Properties predicted by machine learning:

Formula  Symmetry  Case  Functional  Remark  Result
SbCr3Se6  P-31m  -  ML-r2SCAN meta-GGA  -  G 27.3 GPa
AlIrHf  Cmcm  Al and Ir on each other's sites, charge: 0  ML-r2SCAN meta-GGA  -  formation energy of a close antisite pair 1.77 eV
DyNbFe3Hf  P63mc  -  ML-r2SCAN meta-GGA  4f levels left out  estimated band gap Eg 0.00 eV
melt-quenched amorphous P-Ca-La-O (cation ratio P:Ca:La = 52:41:7)  -  -  ML-r²SCAN+rVV10  a learned potential made the glass  ΔEf -2.99 eV per atom
BaTiO3(11-20) [R3m] contacted by TiAl3(101) [I4/mmm]  -  -  ML-r²SCAN+rVV10 with HSE06 band edges  this method failed a lab check  n-SBH 0.25 eV
FeSeO3  Pma2  -  ML-r2SCAN meta-GGA  -  isotopically pure average lattice thermal conductivity at 300 K (r2SCAN, BTE) 2.69 W/m-K
NaBrO2F2  R-3  -  ML-HSE06 hybrid DFT  -  estimated band gap Eg 5.83 eV
TeBr (0001) surface  R-3m  -  ML-r²SCAN+D4  -  specific surface energy 0.09 J m-2